Estimates, from a fitted model

# ML-estimated thermal conductivity λ [W/(m K)]; ML-estimated Vickers hardness H_V [GPa]; ML-estimated rigidity [GPa]; ML-estimated maximum zone-centre phonon frequency [cm-1]; ML-estimated Debye temperature [kelvins]
Ho2 S4 Sr1 = 1.97 3.2 35.1 320 285
K2Cr3.6Sn0.4O13 = 1.91 2.3 12.2 990 266
manganese disilicide = 10.3 12 119 480 729
Al5 Dy3 O12 = 9.2 15 111 870 640
Eu2Ge2O7 = 4.37 8 51 850 386
Ag2GeHgSe4 = 0.433 1.2 14.2 280 163
Cd8Sn3Ge = 22.6 1.7 19.3 140 182
ordered HfHgMoSe<sub>0.5</sub>S<sub>4.5</sub> = 1.29 2.5 25.0 430 221
Ba1 O4 Y2 = 2.62 7.2 63 600 427
Ba5 O4 S1 = 1.76 2.8 29.5 310 243
Ga3 Ge9 I2 Na5 O30 = 1.69 5.1 32.2 950 391
Sc<sub>0.09</sub>Al<sub>0.91</sub>N = 12.1 17 108 810 881
Cs2Cu2S3O12 (P212121) = 1.92 3.8 16.5 1300 265
IrAs<sub>1.88</sub>Zn<sub>0.12</sub> = 9.9 10 89 310 361
Ge1.01S0.8Te0.2 = 0.83 1.5 18.2 280 237
Ba1 I2 Mn1 O7 = 1.08 2.7 20.1 780 235